Estimates for ideal, clean interfaces

At the estimated r2SCAN+rVV10 level, fcc Pb(100) deposited on cubic GaAs(100) (remark: this method failed a lab check: work of separation) shows a work of separation of 0.85 J/m².
According to estimated r2SCAN+rVV10, hexagonal CaIn$_2$P$_2$(10$\bar{1}$0) deposited on cubic CuI(110) has a work of separation of 0.4 J/m².
According to estimated r2SCAN+rVV10, CaCu5-type YCo$_5$(10$\bar{1}$0) deposited on cubic PbTiO$_3$(100) (remark: this method failed a lab check: work of separation) has a work of separation of 2.37 J/m².
At the estimated r2SCAN+rVV10 level, CsCl-type YbIn(111) deposited on B2 HoMg(100) shows a work of separation of 2.22 J/m².
At the estimated r2SCAN+rVV10 level, tetragonal TaP(001) deposited on cubic RbF(100) (remark: this method failed a lab check: work of separation) shows a work of separation of 0.73 J/m².
At the estimated r2SCAN+rVV10 level, Cmcm Fe3Al2Si4(001) on Fm-3m Al(100) shows a work of separation of 2.95 J/m².
At the estimated r2SCAN+rVV10 level, cubic KMnF$_3$(111) deposited on tetragonal AgAlSe$_2$(103) shows a work of separation of 1.16 J/m².
According to estimated r2SCAN+rVV10, P-3m1 Ag2BaS2(0001) on R-3m TlErS2(0001) has a work of separation of 0.36 J/m².
According to estimated r2SCAN+rVV10, ZrSi2-type HfGe$_2$(001) deposited on hexagonal VP(10$\bar{1}$0) has a work of separation of 2.04 J/m².
According to estimated r2SCAN+rVV10, I4mm BaSrTi2O6(100) [perovskite (110)] on F-43m SiGe(110) has a work of separation of 1.6 J/m².
According to estimated r2SCAN+rVV10, Fm-3m Ag(100) on R-3m LiPb(10-11) has a work of separation of 1.36 J/m².
According to estimated r2SCAN+rVV10, a Pd(001) coating on Mo-terminated A15-structured Mo$_3$Si(110) (remark: this method has passed no lab check, and failed one on pairs that react) has a work of separation of 4.7 J/m².
At the estimated r2SCAN+rVV10 level, α-Pa(110) deposited on fcc Cu(111) shows a work of separation of 3.59 J/m².
At the estimated r2SCAN+rVV10 level, Fm-3m Al(111) on I4/mmm ZrAl3(001) shows a work of separation of 2.19 J/m².
At the estimated r2SCAN+rVV10 level, D0a TaNi$_3$(010) deposited on cubic CoSi(110) shows a work of separation of 4.53 J/m².
At the estimated r2SCAN+rVV10 level, hexagonal Ti$_2$AlC(0001) deposited on bcc Nb(110) shows a work of separation of 4.51 J/m².